Surrogate-model predictions

{"formula": "P6/mmm LaGa2(0001) on Pm-3m ScRh3(100)", "xc": "ML-r2SCAN+rVV10", "separation work [J/m²]": 3.94}
{"formula": "film of CaGa4O7(100) [C2/c] on TlCl(110) [Pm-3m]", "xc": "ML-r2SCAN+rVV10", "separation work [J/m²]": 0.71}
{"formula": "interface between La(001) and Zr-terminated CaZrO3(010)", "xc": "ML-r2SCAN+rVV10", "remark": "this method failed a lab check: a work of adhesion's change between two substrates", "ideal work of separation (W_sep) [J/m²]": 1.48}
{"formula": "film of ZrB12(110) [Fm-3m] on HfO2(110) [Pca2_1]", "xc": "ML-r2SCAN+rVV10", "remark": "this method failed a lab check: work of separation", "separation work [J/m²]": 2.76}
{"formula": "P41212 SiO2(100) on P63mc CdS(11-20)", "xc": "ML-r2SCAN+rVV10", "separation work [J/m²]": 1.25}
{"formula": "film of CrB(021) [Cmcm] on MnPt(101) [P4/mmm]", "xc": "ML-r2SCAN+rVV10", "separation work [J/m²]": 4.77}
{"formula": "film of Sr(0001) [P6_3/mmc] on CoAl(110) [Pm-3m]", "xc": "ML-r2SCAN+rVV10", "separation work [J/m²]": 2.1}
{"formula": "film of Mo3Si(100) [Pm-3n] on ScAlO3(100) [Pnma]", "xc": "ML-r2SCAN+rVV10", "remark": "this method failed a lab check: work of separation", "separation work [J/m²]": 1.85}
{"formula": "film of Sm(0001) [P6_3/mmc] on HfW2(111) [Fd-3m]", "xc": "ML-r2SCAN+rVV10", "separation work [J/m²]": 3.75}
{"formula": "film of Ti5Si3(0001) [P6_3/mcm] on V2GaC(0001) [P6_3/mmc]", "xc": "ML-r2SCAN+rVV10", "separation work [J/m²]": 4.75}
{"formula": "Pm-3m Fe4N(100) on Fd-3m HfW2(100)", "xc": "ML-r2SCAN+rVV10", "separation work [J/m²]": 5.28}
{"formula": "P-31m Ta2N(0001) on Fd-3m Si(100)", "xc": "ML-r2SCAN+rVV10", "remark": "this method failed a lab check: work of separation", "separation work [J/m²]": 4.05}
{"formula": "I4/mmm Pt2Si(101) on P21/m V2O5(001)", "xc": "ML-r2SCAN+rVV10", "remark": "this method failed a lab check: work of separation", "separation work [J/m²]": 0.78}
{"formula": "film of LuMg(100) [Pm-3m] on Ni2Si(001) [Pnma]", "xc": "ML-r2SCAN+rVV10", "separation work [J/m²]": 4.27}
{"formula": "interface between Sc(0001) and Nb2C(01−11)", "xc": "ML-r2SCAN+rVV10", "remark": "this method has passed no lab check, and failed one on pairs that react", "ideal work of separation (W_sep) [J/m²]": 3.49}
{"formula": "film of Pt(110) [Fm-3m] on SrHfO3(010) [Pnma]", "xc": "ML-r2SCAN+rVV10", "remark": "this method failed a lab check: work of separation", "separation work [J/m²]": 2.06}